Q: What does ML-DFT (r2SCAN) give for the (001) facet of Sn5Nb20As3P2 in I4mm?
A: The adsorption energy E_ads of C at the r2SCAN level is 1.84 eV.

Q: What does ML-HSE06 with spin–orbit coupling give for an AlAs0.8125P0.1875/In0.625Al0.3125Ga0.0625As heterostructure, (001) orientation, at the in-plane lattice constant of GaAs (remark: this method failed a lab check)?
A: The hole barrier from AlAs0.8125P0.1875 into In0.625Al0.3125Ga0.0625As is -0.68 eV.

Q: What does ML-DFT (r2SCAN) give for the (112) facet of BiLa2 in I4/mmm?
A: The E_surf is 0.76 J/m².

Q: What does ML-hybrid DFT (HSE06) give for TlSr6Lu2Nb3O18 in I4/m?
A: The predicted energy band gap is 4.16 eV.

Task: estimate the ML-PBE0 result for TaZrYO6 in P312.
Answer: optical permittivity ε_opt 3.96

Task: estimate the ML-hybrid DFT (HSE06) result for the point defect V_F in MgCaF4 in Cmc21 (remark: further charges may be stable).
Answer: (1+/0) defect level above the top of the valence band 7.79 eV

Q: What does ML-DFT (r2SCAN) give for Mg7SiAg2Se8S2 in I-42m (temperature: 300)?
A: The average lattice thermal conductivity κ_L at 300 K without isotope scattering (Boltzmann transport equation, r2SCAN) is 1.67 W m-1 K-1.

Task: estimate the ML-DFT (r2SCAN) result for VMn2S4 in P2/m.
Answer: shear modulus of elasticity 40.1 GPa

Task: estimate the ML-DFT (r2SCAN) result for TcSbO2 in P1.
Answer: predicted energy band gap 0.00 eV

Q: What does ML-r2SCANh give for BeSc4SrO8 in P-1?
A: The static ε_r is 19.9.

Task: estimate the ML-r2SCAN+rVV10 result for amorphous Zn36Bi33Se31 (remark: a learned potential made the glass).
Answer: formation energy -0.32 eV per atom

Task: estimate the ML-hybrid DFT (HSE06) result for the (101) facet of IrSn2TaO7 in I-42d (from the bulk band edges).
Answer: ionization potential (IP) 5.55 eV